Surrogate-model predictions

Formula	Functional	Remark	Work of separation [J/m²]
Ama2 Sr$_{2}$SnS$_{4}$(010) covered by P4mm BaTiO$_{3}$(100)	ML-estimated r2SCAN+rVV10	-	0.9
Pb(111) on MoB(112)	ML-estimated r2SCAN+rVV10	this method has passed no lab check, and failed one on pairs that react	1.7
P6$_{3}$/mmc Ti$_{3}$Al(0001) covered by Pm$\bar{3}$m TbZn(110)	ML-estimated r2SCAN+rVV10	-	3
C2/m Hf$_{2}$Te(001) covered by Fm$\bar{3}$m Rh(100)	ML-estimated r2SCAN+rVV10	-	3
P$\bar{3}$m1 CaCd$_{2}$As$_{2}$(10$\bar{1}$1) covered by F$\bar{4}$3m ZnTe(100)	ML-estimated r2SCAN+rVV10	-	0.5
Im$\bar{3}$m Mo(111) covered by P6$_{3}$/mmc Hf(10$\bar{1}$1)	ML-estimated r2SCAN+rVV10	-	4.3
F$\bar{4}$3m CdSe(100) covered by Pnma YCuS$_{2}$(100)	ML-estimated r2SCAN+rVV10	-	1
R$\bar{3}$c LaCuO$_{3}$(01$\bar{1}$2) covered by Fd$\bar{3}$m HfW$_{2}$(100)	ML-estimated r2SCAN+rVV10	-	8.2